README: all listed values are machine-learned estimates of what the stated method would give and should not be cited as calculations or measurements. Some random noise has been added.

The ML-estimated HSE06 data give the pairwise binding energy for the Zn_Si substitutional defect and the As_O substitutional defect side by side in hafnon, HfSiO4 (remark: all defects neutral) as about 4.30 eV.
We consider a single H interstitial added to a dopant-vacancy complex of composition B4V in Si (remark: all defects neutral), for which the ML-estimated HSE06 interstitial trapping energy is 2.92 eV.
The value we adopt for the ML-estimated HSE06 binding energy (separated minus paired, all defects neutral) of crystalline InGaZnO4, with Ga and Zn ordered in rows containing the Mg-on-In substitution and the H_i defect as nearest neighbours is 3.00 eV.
For α-silicon nitride-type Si3N4(0001) coated with Ni(111), with 0.44 ML of Cl at the boundary (remark: not checked against measurements), the ML-estimated r2SCAN relaxed separation work is 0.1 J/m2.
For reference, the ML-estimated HSE06 pairing energy (isolated neutral defects minus neutral pair, positive if bound) for a single Zn interstitial with substitutional C on the Ge site as its nearest neighbour in SiGe, ordered as zinc blende (the real alloy is random) is 1.05 eV.
